These calculated values have been blurred a little, so none is exact

{"formula": "hexagonal La2O3", "sg": "P-3m1", "case": "N substituting for O and the O monovacancy on neighbouring sites", "xc": "approximate HSE06", "remark": "a level of N_O–v_O may be missing", "thermodynamic 0/-1 level above the valence band [eV]": 4.03}
{"formula": "beta-Ga2O3", "sg": "C2/m", "case": "1NN complex of an empty Ga lattice site with the Hf-on-Ga substitution", "xc": "approximate HSE06", "remark": "the host may rearrange around Hf_Ga–v_Ga(+1); Hf_Ga–v_Ga can rearrange into a lower defect", "transition level for +1/0 relative to the VBM [eV]": 0.4}
{"formula": "rock-salt MgO", "case": "Sc in place of one Mg atom beside a F atom occupying an O site", "xc": "approximate HSE06", "remark": "at or just beyond a band edge in HSE06", "0/-1 ionization level above the VBM [eV]": 6.82}
{"formula": "α-Al2O3", "case": "F on O's site next to Hf on Al's site", "xc": "approximate HSE06", "remark": "some electrons of F_O–Hf_Al(-3) may be the host's own; some electrons of F_O–Hf_Al(-4) may be the host's own", "transition level above valence band (-3/-4) [eV]": 7.83}
{"formula": "HfZrO4", "sg": "Pc", "case": "Al_Zr-Ta_Hf pair, an ordered alloy", "xc": "approximate HSE06", "transition level for -1/-2 relative to the VBM [eV]": 4.98}
{"formula": "monoclinic HfO2", "case": "Al replacing a Hf atom next to Nb in place of one Hf atom", "xc": "approximate HSE06", "thermodynamic charge transition level (0/-1) from the valence band [eV]": 4}
{"formula": "In0.5Ga0.5As, with In and Ga in alternate (001) planes (the real alloy is mostly random)", "case": "In vacancy", "xc": "approximate HSE06", "remark": "v_In can rearrange into a lower defect", "thermodynamic 0/-1 level above the valence band [eV]": 0.34}
{"formula": "α-quartz GeO2", "sg": "P3121", "case": "F_O-V_Ge pair", "xc": "approximate HSE06", "remark": "a lower state of F_O–v_Ge(+2) may be missing; F_O–v_Ge(+1) can rearrange into a lower defect; F_O–v_Ge can rearrange into a lower defect", "position of the +2/+1 level above the VBM [eV]": 1.96}
{"formula": "α-quartz SiO2", "case": "Ga_Si substitution paired with hafnium substituting for silicon", "xc": "approximate HSE06", "remark": "Ga_Si–Hf_Si(+1) has rearranged away from the named sites; Ga_Si–Hf_Si(0) has rearranged away from the named sites; the host may rearrange around Ga_Si–Hf_Si(+1)", "+1/0 level, VBM-referenced [eV]": 0.05}
{"formula": "4H-SiC", "case": "vacancy of Si next to interstitial O", "xc": "approximate HSE06", "remark": "v_Si–O_i(0) can rearrange into a lower defect; v_Si–O_i can rearrange into a lower defect", "0/-1 level relative to the VBM [eV]": 1.74}
{"formula": "2H-MoS2", "case": "one Re atom in place of a host Mo atom directly beside substitutional Se on the S site", "xc": "approximate HSE06", "transition level above valence band (+1/0) [eV]": 1.05}
{"formula": "bixbyite Sc2O3", "case": "H interstitial beside the Sc vacancy", "xc": "approximate HSE06", "remark": "the host may rearrange around v_Sc–H_i(+2); the host may rearrange around v_Sc–H_i(+1)", "ε(+2/+1) referenced to the valence band edge [eV]": 0.69}